ML estimates for known or invented materials:

ML-r²SCAN+rVV10 gives amorphous Ta40Ge26Te23Nb11 oxide (remark: a learned potential made the glass) a per-atom formation energy of -2.28 eV/atom. ML-r²SCAN+rVV10 gives amorphous Y66H29N5 at 2.274 g/cm³ (remark: a learned potential made the glass) a per-atom formation energy of -0.41 eV/atom. ML-r²SCAN+rVV10 predicts that amorphous W55N45 at 2.342 g/cm³ (remark: a learned potential made the glass) has a per-atom formation energy of -0.05 eV/atom. ML-r²SCAN+rVV10 predicts that Zr₀.₆₃Ti₀.₂₈La₀.₀₉O₁.₉₅₅ glass (remark: a learned potential made the glass) has a per-atom formation energy of -3.59 eV/atom. ML-r²SCAN+rVV10 gives Zr₀.₈₇Ta₀.₁₃O₂.₀₆₅ glass (remark: a learned potential made the glass) a per-atom formation energy of -3.57 eV/atom. ML-r²SCAN+rVV10 predicts that Al₀.₇₆Ti₀.₁₅Ta₀.₀₉O₁.₆₆₅ glass (remark: a learned potential made the glass) has a per-atom formation energy of -3.22 eV/atom. ML-r²SCAN+rVV10 predicts that amorphous Si70H30 at 2.001 g/cm³ (remark: a learned potential made the glass) has a per-atom formation energy of 0.21 eV/atom. ML-r²SCAN+rVV10 gives Zr₀.₆₅Ge₀.₃₅O₂ glass (remark: a learned potential made the glass) a per-atom formation energy of -2.98 eV/atom. ML-DFT (r2SCAN) predicts that Fe₂₅La₅₆Ti₁₉ glass (remark: a learned potential made the glass) has a per-atom formation energy of 0.18 eV/atom. ML-r²SCAN+rVV10 gives La₀.₅₂B₀.₄₈O₁.₅ glass (remark: a learned potential made the glass) a per-atom formation energy of -3.31 eV/atom. ML-r²SCAN+rVV10 gives amorphous Hf59Al22Co19 oxide (remark: a learned potential made the glass) a per-atom formation energy of -3.35 eV/atom. ML-r²SCAN+rVV10 predicts that amorphous Co93Ge7 oxide (remark: a learned potential made the glass) has a per-atom formation energy of -1.57 eV/atom.